Estimates only: a machine-learned model predicted what each named method would give, and no value below is a calculation or measurement. Some random noise has been added.

In estimated r2SCAN, the segregation energy per atom (most stable interface position minus a position inside the semiconductor) associated with Ga on the Si sublattice in the interfacial region of SrSi/Si(110) (remark: an idealized interface) is -1.2 eV.
System: CuAl2-type Ta2Si(112) coated with Au(111), with 0.58 ML of F at the boundary (remark: this method has passed no lab check, and failed one on pairs that react); functional: estimated r2SCAN+rVV10; work of separation after relaxation: about 0.4 J/m2.
Note on one S atom in place of a host Te atom immediately neighbouring C substituting for Te in CdTe: defect-pair binding energy (all species neutral, positive for attraction) with estimated HSE06 is about -0.2 eV.
The estimated HSE06 functional places the pair binding strength (energy by which the neutral pair lies below its separate neutral constituents) for the Sc interstitial directly beside the Pd interstitial in SiGe at about 1.3 eV.
Estimated HSE06 puts the binding energy (neutral pair relative to its separate neutral parts, positive if bound) for the nearest-neighbour pair of F on the Ge sublattice and a single O atom replacing Si in SiGe at 2.17 eV.
According to estimated HSE06, the binding energy (neutral pair relative to its separate neutral parts, positive if bound) for a defect pair in zircon, ZrSiO4 with vanadium at a site normally held by Si next to a single P atom replacing Si equals 0.97 eV.
Estimated HSE06 predicts the attachment energy (one extra neutral interstitial joining a neutral cluster, positive if bound) for the defect in silicon made by adding interstitial Zr to the BiV cluster to be 2.8 eV.
Evaluating the binding energy for an interstitial Au atom as a nearest neighbour of a single F atom replacing Si in SiGe, ordered as zinc blende (the real alloy is random) (remark: all defects neutral) with estimated HSE06 gives 2.9 eV.
The estimated r2SCAN relaxed separation work for Sn(100) bonded to rock salt-type TiN(001) with 3.4 atoms/nm² of Cl in between (remark: not checked against measurements) is about 0.2 J/m2.
